Properties predicted by machine learning

ML-r2SCAN, from the Fermi surface run on MgAuZn2 (space group F-43m) finished: mean free-carrier plasma frequency ωpl = 8.72 eV
ML-r2SCAN run on Ca2TiAlO6 (space group P21/c) finished: plasma energy = 1.42 eV
ML-r2SCAN run on Hf5SnSb3 (space group P63/mcm) finished: plasma energy = 2.89 eV
ML-r2SCAN run on Rh3In9Al4 (space group R-3m) finished: plasma energy = 3.93 eV
ML-r2SCAN run on Y2PdGe3 (space group Pmm2) finished: plasma energy = 3.66 eV
ML-r2SCAN+U+rVV10 run on Rb2LiNiCl6 (space group P-3m1) finished: plasma energy = 1.08 eV
ML-r2SCAN run on PdCu3Au (space group C2/m) finished: plasma energy = 6.44 eV
ML-r2SCAN run on La2In10SiPtO2 (space group Fmmm) finished: plasma energy = 3.41 eV
ML-r2SCAN run on SrAlHGe2 (space group I-4m2) finished: plasma energy = 3.00 eV
ML-r2SCAN run on SmRhSi (space group Pnma) finished: plasma energy = 2.99 eV
ML-r2SCAN run on Hf2RuSi2 (space group Immm) finished: plasma energy = 3.74 eV
ML-r2SCAN run on LaMnNi4 (space group Cmmm) finished: plasma energy = 3.75 eV
ML-r2SCAN run on InCo5 (space group F-43m) finished: plasma energy = 5.30 eV
ML-r2SCAN+rVV10 run on CuAsSe2 (space group Cmc21) finished: plasma energy = 0.81 eV
ML-r2SCAN run on HfScV8Si2 (space group Pnma) finished: plasma energy = 2.07 eV
ML-r2SCAN run on NaTi2W4Bi2 (space group I4/mmm) finished: plasma energy = 3.15 eV
ML-r2SCAN run on ErTa6Nb2V16Mo3 (space group P3m1) finished: plasma energy = 2.43 eV
ML-r2SCAN run on TiMoAl (space group Pnma) finished: plasma energy = 3.18 eV
ML-r2SCAN+rVV10, from the Fermi surface run on Ba14Sr3Pd8Au7 (space group Fddd) finished: mean free-carrier plasma frequency ωpl = 1.89 eV
ML-r2SCAN run on Ca2PdLa3Sn4 (space group P-4m2) finished: plasma energy = 1.97 eV
ML-r2SCAN run on GdZnSi (space group P-62m) finished: r2SCAN plasma frequency = 1.88 eV
ML-r2SCAN+rVV10 run on Nb2ZnIn4Cu4O9 (space group Cmcm) finished: plasma energy = 2.29 eV
ML-r2SCAN run on CaPd2Sn3 (space group Cmcm) finished: plasma energy = 3.85 eV
ML-r2SCAN run on Cu12Zn3Ge (space group P4/mmm) finished: plasma energy = 7.56 eV